Approximate values from a learned model (not first-principles results).

Calculations on amorphous Ga0.6P0.4O1.16N0.5 deposited on 4H-SiC with ML-r²SCAN with hybrid band edges (remark: a learned potential made the glass; this method failed a lab check) yield a conduction band offset (insulator relative to the semiconductor) of 0.84 eV. Calculations on amorphous La0.9Y0.1O1.5 on AlGaAs2 with ML-r²SCAN with hybrid band edges (remark: a learned potential made the glass; this method failed a lab check) yield a conduction band offset (insulator relative to the semiconductor) of 1.26 eV. With ML-r²SCAN with hybrid band edges, we obtain for amorphous Si0.7Nb0.3O2.15 on GaN (remark: a learned potential made the glass; this method failed a lab check) a conduction band offset (insulator relative to the semiconductor) of 1.89 eV. Calculations on amorphous Zr0.6Sn0.4O1.71N0.19 deposited on 4H-SiC with ML-r²SCAN with hybrid band edges (remark: a learned potential made the glass; this method failed a lab check) yield a conduction band offset (insulator relative to the semiconductor) of -0.62 eV.